None of the values below was calculated or measured; each is a machine-learned estimate of what the named method would yield. Some random noise has been added.

According to surrogate r2SCAN, the bulk-to-interface segregation energy for the Cl interstitial located at the Ge(110)/Zr3Si2 boundary (remark: an idealized interface) equals -3.0 eV.
Density functional theory with surrogate r2SCAN puts the interfacial segregation energy for As on a host lattice site placed at the MoSi2-on-Ge(001) interface (remark: an idealized interface) at -1.25 eV.
Surrogate r2SCAN bulk-to-interface transfer energy (dopant energy at the best interface site minus that in the semiconductor) for a substitutional C atom at the plane of contact between Zr5Ge3 (Mn5Si3 type) and SiGe(110) (remark: an idealized interface): -2.0 eV.
For reference, the surrogate r2SCAN segregation energy (negative when the best interface site is more stable than a site inside the semiconductor) for substitutional Ge sitting between the CaGe2 film and the Si(111) surface (remark: an idealized interface) is -0.3 eV.
If surrogate r2SCAN is used for a single Cl interstitial sitting between the FeCo2Si film and the Si(110) surface (remark: an idealized interface), the resulting segregation energy (dopant energy at the best interface site minus that inside the semiconductor) is -3.8 eV.
For the interface segregation energy (referenced to the dopant inside the semiconductor, negative if the best interface site attracts it) of the ZrGe/Ge(111) heterointerface hosting interstitial Mo (remark: an idealized interface), surrogate r2SCAN yields -2.06 eV.
Entry for one W atom in an interstitial position at the boundary between Si(111) and a film of Zr (remark: an idealized interface): surrogate r2SCAN segregation energy (minimum dopant energy over interface sites minus its energy within the semiconductor) = -3.9 eV.
Our surrogate r2SCAN estimate of the segregation energy for the Na_i defect sitting between the amorphous Si0.9Ge0.1O2 film and the Si(001) surface (remark: an idealized interface; a learned potential made the glass) is -4.69 eV.
What does surrogate r2SCAN give for the minimum segregation energy (interface minus semiconductor interior, at the most favourable site) of ZrGe (FeB type) on SiGe(001) with the Sb_Si substitutional defect at the interface (remark: an idealized interface)? -1.26 eV.
Evaluating the interfacial segregation energy for the vanadium interstitial at the Si(110) face beneath a layer of HfOs (remark: an idealized interface) with surrogate r2SCAN gives about -2.39 eV.
With the surrogate r2SCAN functional, the segregation energy for a single Zn interstitial where Nb5Si3 meets Ge(111) (remark: an idealized interface) works out to -1.6 eV.
If you need the dopant segregation energy for B at an interstitial site at the Si(111) face beneath a layer of ScSi (remark: an idealized interface), surrogate r2SCAN gives -3.8 eV.
When Bi on a host lattice site in the interfacial region of Zr5Si3/Si(111) (remark: an idealized interface) is treated with surrogate r2SCAN, the best-site segregation energy (interface minus semiconductor interior) is -0.9 eV.
